Surrogate-model predictions

{"compound": "Hf0.5Zr0.5O2 in hafnia's polar orthorhombic form, with Hf and Zr in alternate (001) planes", "system": "Mn_Hf-O_i pair", "method": "estimated HSE06", "binding energy in the neutral charge state [eV]": 0.41}
{"compound": "diamond cubic Si", "system": "vanadium in an interstitial position next to As on a lattice site", "method": "estimated hybrid DFT (HSE06)", "E_bind (positive = bound) for (As_Si-vanadiumᵢ)⁺ from As_Si⁺ + vanadiumᵢ⁰ [eV]": 0.16}
{"compound": "wurtzite AlN", "system": "I replacing a N atom paired with an O_i interstitial", "method": "estimated HSE06", "binding energy (positive if they attract) (I_N(0) + O_i(-2) → I_N–O_i(-2)) [eV]": 0.98}
{"compound": "2H-WS2", "space_group": "P63/mmc", "system": "Re on W's site next to Y on W's site", "method": "ML-estimated HSE06", "reaction energy gain for Re_W(+1) + Y_W(-1) → Re_W–Y_W(0) [eV]": 0.63}
{"compound": "α-GaN", "system": "nearest-neighbour configuration of a single N vacancy and a single Hf atom replacing Ga", "method": "ML-estimated HSE06", "binding energy for Hf_Ga(+1) + v_N(+1) → Hf_Ga–v_N(+2) [eV]": -0.57}
{"compound": "α-quartz SiO2", "system": "Ga on Si's site next to interstitial H", "method": "estimated HSE06", "binding energy (positive if they attract) (Ga_Si(0) + H_i(+1) → Ga_Si–H_i(+1)) [eV]": 0.66}
{"compound": "3C-SiC", "space_group": "F-43m", "system": "nearest-neighbour configuration of Mg substituting for Si and P at a site normally held by Si", "method": "ML-estimated HSE06", "binding energy with pair and constituents neutral [eV]": 2.27}
{"compound": "A-La2O3", "system": "W on La's site next to interstitial O", "method": "ML-HSE06", "energy released by the reaction W_La(+1) + O_i(-2) → W_La–O_i(-1) [eV]": 0.81}
{"compound": "zircon, ZrSiO4", "system": "nearest-neighbor pair of Cu replacing a Zr atom and B substituting for Si", "method": "estimated HSE06", "binding energy (Fermi level at mid-gap) [eV]": -0.29}
{"compound": "rock-salt MgO", "system": "F_O-Zr_Mg complex", "method": "ML-estimated HSE06", "binding energy (Fermi level at the conduction band's bottom) [eV]": 0.73}
{"compound": "BN", "space_group": "F-43m", "system": "Nb_B-Ti_B complex", "method": "ML-HSE06", "binding energy (positive if they attract) (Nb_B(+2) + Ti_B(+1) → Nb_B–Ti_B(+3)) [eV]": -1.03}
{"compound": "beta-Ga2O3", "system": "I_O-Mo_Ga complex", "method": "estimated HSE06", "energy gain upon I_O(+2) + Mo_Ga(+3) → I_O–Mo_Ga(+5) [eV]": -1.71}
{"compound": "beta-Si3N4", "space_group": "P63/m", "system": "complex of beryllium on the silicon site and a Cd_Si substitution", "method": "ML-HSE06", "pair binding energy at total charge -1 [eV]": 0.93}
{"compound": "antiferrodistortive SrTiO3", "system": "S in place of one O atom next to Sc replacing a Ti atom", "method": "ML-estimated HSE06", "binding energy (attraction positive) for S_O(+2) + Sc_Ti(-1) → S_O–Sc_Ti(+1) [eV]": -0.01}
{"compound": "α-Al2O3", "system": "nearest-neighbor pair of Li on the Al site and substitutional C on the Al sublattice", "method": "ML-HSE06", "reaction energy gain for C_Al(+2) + Li_Al(+1) → C_Al–Li_Al(+3) [eV]": 0.92}
{"compound": "anatase TiO2", "system": "Mn-on-Ti substitution in the first coordination shell of In substituting for Ti", "method": "surrogate HSE06", "E_B (neutral) [eV]": 0.65}